Estimates, from a fitted model

For each compound: ML-estimated bulk modulus [GPa]; ML-estimated modulus of elasticity [GPa]
Cr6Mo3W2Se22 is 43.8 73
CaAl0.71In3.29Ir is 79 110
In₀.₉₁Pb₀.₀₉ is 39.9 20.2
CoTl₂S₄ is 29.1 34.0
Ho₂FeInSn₂ is 79 107
In0.75Cr0.25Se is 36.7 43.7
HgAsSe3 is 29.8 35.8
LaYS₃ is 76 85
CsAlH₄ is 9.1 13.8
Fe₃P₆O₁₄ is 55 79
BiS is 40.1 45.4
Ni₀.₂₅Mn₀.₇₅O₂H₂ is 53 76
Ag₀.₁₆Pt₀.₈₄S₂ is 58 79
Ba₃Co₂O₆ is 104 108
SrYbGe4N7 is 148 215
ZrMoO₄ is 209 255
Ti0.94Ce0.06NiSn is 122 163
Co₀.₉₆Ta₂.₂₅Nb₀.₇₅S₆ is 96 148
RhYO₃ is 195 216
Sc0.5Zr0.3Cl3.7 (Pm-3m) is 13.9 20.5
NbCo₃Ni₂ is 215 242
Rb₂NaAuF₆ is 35.3 47.0
Au₀.₆Pd₀.₄Te₂ is 49.7 59
Se0.8S0.2 is 14.3 24.8
K₂In₁₂S₁₉ is 52 53
CaH₇NaNi₂ is 51 88
EuTaS₄ is 59 64
KMgCl₃ is 29.3 38.2
SrGa₂Se₄ is 34.5 52
MnYb2O4 is 140 140
HgS₀.₈₇Se₀.₁₃ is 51 39.9
MgSnF6 is 17.0 60